| formula | space group | system | functional | remark | result |
|---|---|---|---|---|---|
| Zn$_{0.8125}$Mg$_{0.1875}$Se/In$_{0.0625}$Ga$_{0.9375}$P$_{0.625}$Sb$_{0.375}$ heterojunction, pseudomorphic on InP(001) | - | - | ML-HSE06+SOC | this method failed a lab check | VBM of Zn$_{0.8125}$Mg$_{0.1875}$Se relative to In$_{0.0625}$Ga$_{0.9375}$P$_{0.625}$Sb$_{0.375}$ -1.23 eV |
| Pb$_{4}$MgSe$_{5}$ | R$\bar{3}$m, rhombohedral | $\mathrm{Vac_{Mg}}^{0}$, Mg-rich conditions | ML-r2SCAN+rVV10 | - | defect formation energy 3.35 eV |
| HfRh on amorphous Al2O3 | - | - | ML-r²SCAN | a learned potential made the glass; this method failed a lab check | effective workfunction Φ$_{eff}$ 3.93 eV |
| 3C-SiC(001)–HfSn interface | - | - | ML-r2SCAN with HSE06 band edges | this method failed a lab check | n-type Schottky barrier 0.28 eV |
| HfMoSi$_{2}$N$_{5}$ | R3m, rhombohedral | $\mathrm{Vac_{N}}^{0}$, N-rich conditions | ML-r²SCAN | - | defect formation energy 3.25 eV |
| BaSiTeO6 | P312 | La on Ba's site | ML-HSE06 | further charges may be stable | (+/0) level relative to the valence band maximum 4.44 eV |
| SiGe(110)–ZrIr$_{2}$ interface | - | - | ML-r²SCAN | - | specific interfacial energy 0.24 J m⁻² |
| ThCd$_{6}$ | P4/mmm, tetragonal | (112) face | ML-r²SCAN | - | work function Φ 3.81 eV |